Output of a DFT surrogate for materials that may not exist

Task: estimate the ML-r²SCAN result for the Pd3Sn/InP(001) interface.
Answer: interfacial energy per unit area (γ_int) 0.43 J/m2

Task: estimate the ML-r²SCAN result for the Mo3Si/BeTe(110) interface.
Answer: interfacial energy per unit area (γ_int) 1.80 J/m2

Q: What does ML-r²SCAN give for WB2 on BAs(001)?
A: The interfacial energy per unit area (γ_int) is 1.95 J/m2.

Task: estimate the ML-r²SCAN result for the Ni2In3/Si(111) interface.
Answer: interfacial energy per unit area (γ_int) 0.62 J/m2

Task: estimate the ML-r²SCAN result for the Nb3Ge/InAs(110) interface.
Answer: interfacial energy per unit area (γ_int) 0.57 J/m2

Q: What does ML-r²SCAN give for PdTe on ZnSe(001)?
A: The interfacial energy per unit area (γ_int) is 0.74 J/m2.

Q: What does ML-r²SCAN give for the ScNi2Ga/Si(001) interface, with segregated La?
A: The interfacial energy per unit area (γ_int) is -0.15 J/m2.

Q: What does ML-r²SCAN give for the TaSi2/4H-SiC(0001) interface?
A: The interfacial energy per unit area (γ_int) is 2.58 J/m2.

Task: estimate the ML-r²SCAN result for the α-FeSi2/AlN(10-10) interface.
Answer: interfacial energy per unit area (γ_int) 2.41 J/m2

Q: What does ML-r²SCAN give for the PtGe/BP(001) interface?
A: The interfacial energy per unit area (γ_int) is 0.82 J/m2.

Q: What does ML-r²SCAN give for the Nb4N5/β-Ga2O3(-201) interface?
A: The interfacial energy per unit area (γ_int) is 0.08 J/m2.

Q: What does ML-r²SCAN give for the TaC/AlGaN2(0001) interface?
A: The interfacial energy per unit area (γ_int) is -0.17 J/m2.

Task: estimate the ML-r²SCAN result for the LaTe/ZnO(0001) interface.
Answer: interfacial energy per unit area (γ_int) -1.80 J/m2

Q: What does ML-r²SCAN give for the RhO2/Si(001) interface, with segregated In?
A: The interfacial energy per unit area (γ_int) is -5.02 J/m2.

Task: estimate the ML-r²SCAN result for the La4Rh3/Ga2AsSb(110) interface.
Answer: interfacial energy per unit area (γ_int) -0.99 J/m2

Task: estimate the ML-r²SCAN result for ZrGa2 on AlAs(110).
Answer: interfacial energy per unit area (γ_int) 0.94 J/m2

Task: estimate the ML-r²SCAN result for ZrGa2 on BAs(001).
Answer: interfacial energy per unit area (γ_int) 0.86 J/m2

Task: estimate the ML-r²SCAN result for the V2AlC/Ge(001) interface.
Answer: interfacial energy per unit area (γ_int) 0.84 J/m2

Task: estimate the ML-r²SCAN result for the TiB2/Si(001) interface, with segregated Bi.
Answer: interfacial energy per unit area (γ_int) 2.34 J/m2

Task: estimate the ML-r²SCAN result for MoAl5 on diamond(001).
Answer: interfacial energy per unit area (γ_int) 3.70 J/m2

Q: What does ML-r²SCAN give for the Zr3Cu4Si2/AlP(001) interface?
A: The interfacial energy per unit area (γ_int) is 0.46 J/m2.

Q: What does ML-r²SCAN give for CoGa on ZnO(10-10)?
A: The interfacial energy per unit area (γ_int) is 1.06 J/m2.

Q: What does ML-r²SCAN give for C49-TiSi2 on ZnO(000-1)?
A: The interfacial energy per unit area (γ_int) is -1.64 J/m2.

Q: What does ML-r²SCAN give for the YRh5/GaN(10-10) interface?
A: The interfacial energy per unit area (γ_int) is 0.53 J/m2.